Estimated by a model fitted to DFT

Task: estimate the ML-r2SCAN+rVV10 result for VB(001) deposited on Sr3Ti2O7(001) (remark: this method failed a lab check: work of separation).
Answer: ideal work of separation 1.9 J/m^2